Machine-learning estimates, not calculations

Calculations on substitutional Na on the Zr site next to one Al atom in place of a host Zr atom in monoclinic ZrO2 [P21/c] with ML-estimated HSE06 (remark: shallow levels aren't counted) yield a 0/-1 level relative to the VBM of 0.75 eV.
With surrogate HSE06, we obtain for Ag on Hf's site next to Te on O's site in monoclinic HfO2 (remark: shallow levels aren't counted) a location of ε(+7/+5) above the valence band edge of 0.04 eV.